Estimates from a network trained on simulations for known or invented materials:

- amorphous Sn80Hf12Ga8 oxide: ML-r2SCAN+rVV10 (remark: a learned potential made the glass) energy of formation -1.99 eV per atom